Estimates for ideal, clean interfaces

Cmcm ZrGe2(001)/Im-3m Mo(110) interface | ML-predicted r2SCAN+rVV10 | work of interfacial separation 3.73 J/m²
Pbam Ru5Si3(010)/I4/mcm Zr2Ni(101) interface | ML-predicted r2SCAN+rVV10 | work of interfacial separation 4.68 J/m²
Fm-3m ThN(100)/Fm-3m Pd(110) interface | ML-predicted r2SCAN+rVV10 | work of interfacial separation 3.81 J/m²
Pa-3 PdAs2(111)/Fm-3m Ag(111) interface | ML-predicted r2SCAN+rVV10 | work of interfacial separation 1.82 J/m²
Cmcm SrSn(111)/P4/nmm LaSF(001) interface | ML-predicted r2SCAN+rVV10 (remark: this method failed a lab check: work of separation) | work of interfacial separation 0.72 J/m²
Im-3m Li(110)/Im-3m Ra(100) interface | ML-predicted r2SCAN+rVV10 | work of interfacial separation 0.52 J/m²
R-3m Sr3P2O8(01-12) on R-3c IrF3(01-12) | ML-predicted r2SCAN+rVV10 | work of interfacial separation 1.53 J/m²
Fm-3m Al(110)/R-3m Ba3As2O8(01-12) interface | ML-predicted r2SCAN+rVV10 (remark: this method failed a lab check: work of separation) | work of interfacial separation 0.92 J/m²
Fm-3m LaH2(111)/Pm-3m Pd3Sn(110) interface | ML-predicted r2SCAN+rVV10 | work of interfacial separation 2.64 J/m²
Fd-3m LiGa(111)/R-3m Sr3V2O8(0001) interface | ML-predicted r2SCAN+rVV10 (remark: this method failed a lab check: work of separation) | work of interfacial separation 0.99 J/m²
P63/mmc Co(0001) on P-3m1 Ta2C(01-11) | ML-predicted r2SCAN+rVV10 | work of interfacial separation 4.15 J/m²
Pnma SrRuO3(010)/P4/mmm NbIr(110) interface | ML-predicted r2SCAN+rVV10 | work of interfacial separation 4.83 J/m²